Q: What does ML-r²SCAN give for the (Ti_W + W_Ti) defect complex in orthorhombic intermetallic TiW₅Cr₆ [Immm, no. 71] (charge: 0)?
A: The energy to exchange two nearby atoms is -0.3 eV.

Task: estimate the ML-HSE result for the orthorhombic MgAg₂GeS₄ (1 1 0) surface [Pmn2₁, no. 31] (from the bulk band edges).
Answer: ionization potential 6.2 eV

Q: What does ML-r²SCAN give for Na4Pd2O [I4/mmm]?
A: The bulk modulus is 49 GPa.

Task: estimate the ML-r²SCAN result for trigonal TaHfCP [P-3m1, no. 164].
Answer: resistivity at 300 K 20 μΩ cm

Q: What does ML-HSE give for trigonal thallium niobium oxide Tl₃Nb₅O₁₄ [P31m, no. 157]?
A: The electronic permittivity is 5.1.

Q: What does ML-r²SCAN+rVV10 give for amorphous Ca₀.₈₈Al₀.₁₂O₁.₀₆ (remark: a learned potential made the glass)?
A: The density is 2.9 g/cm³.

Q: What does ML-HSE give for RbAsS3 [P21]?
A: The electronic permittivity is 4.4.

Task: estimate the ML-r²SCAN result for tetragonal intermetallic NbGa₈ [I4/mmm, no. 139].
Answer: shear modulus 17 GPa

Task: estimate the ML-r²SCAN+rVV10 with HSE06 band edges result for monolayer GeSe on Ir(100) (remark: this method failed a lab check).
Answer: electron barrier 0.7 eV

Task: estimate the ML-r²SCAN result for trigonal magnesium niobium nitride Mg₂NbN₃ [P-3m1, no. 164].
Answer: bulk modulus 194 GPa

Task: estimate the ML-r²SCAN with HSE06 band edges result for titanium monotelluride on top of germanium(110) (remark: this method failed a lab check).
Answer: electron barrier 0.5 eV

Q: What does ML-HSE give for the monoclinic magnesium nickel oxide Mg₅NiO₆ (0 0 1) surface [C2/m, no. 12] (from the bulk band edges)?
A: The ionization potential is 5.9 eV.